{"formula": "C₁₅H₁₄ClNTe₄", "sg": "P1", "xc": "ML-r2SCAN+rVV10", "electron effective mass [m0]": 2.73}
{"formula": "C₄H₄ClN₂O₃Rb", "sg": "R3m", "xc": "ML-r2SCAN+rVV10", "electron effective mass [m0]": 5.2}
{"formula": "HfScKS₄", "sg": "P2/m", "xc": "ML-r2SCAN meta-GGA", "electron effective mass [m0]": 0.72}
{"formula": "ZrHg₃O₂F₆", "sg": "R3̄m", "xc": "ML-r2SCAN+rVV10", "electron effective mass [m0]": 0.45}
{"formula": "ErLiN₄O₁₂", "sg": "C2/c", "xc": "ML-r2SCAN meta-GGA", "electron effective mass [m0]": 6.0}
{"formula": "BiScCaSe₄", "sg": "P2/m", "xc": "ML-r2SCAN+rVV10", "electron effective mass [m0]": 0.62}
{"formula": "Na₂Sn₂C₃O₉", "sg": "P1̄", "xc": "ML-r2SCAN meta-GGA", "electron effective mass [m0]": 1.95}
{"formula": "IrMgBa₃O₆", "sg": "R3̄c", "xc": "ML-HSE06 hybrid DFT", "electron effective mass [m0]": 4.5}
{"formula": "Be₄SiAs₂Se₃", "sg": "I4̄m2", "xc": "ML-r2SCAN meta-GGA", "electron effective mass [m0]": 0.39}
{"formula": "Al₂BaGeO₆", "sg": "C2/c", "xc": "ML-r2SCAN meta-GGA", "electron effective mass [m0]": 0.46}
{"formula": "KH₂", "sg": "P1̄", "xc": "ML-r2SCAN+rVV10", "electron effective mass [m0]": 0.94}
{"formula": "GaSr2BiO5", "sg": "Immm", "xc": "ML-r2SCAN meta-GGA", "electron effective mass [m0]": 0.53}
{"formula": "H₁₀C₁₀SeNClO", "sg": "P2₁/c", "xc": "ML-r2SCAN+rVV10", "electron effective mass [m0]": 4.9}
{"formula": "monoclinic ZnAs₂", "xc": "ML-r2SCAN meta-GGA", "electron effective mass [m0]": 0.153}
{"formula": "Na2Li6CoN3", "sg": "P1", "xc": "ML-r2SCAN meta-GGA", "electron effective mass [m0]": 0.77}
{"formula": "IrInBa₄O₈", "sg": "Cmmm", "xc": "ML-r2SCAN meta-GGA", "electron effective mass [m0]": 13.8}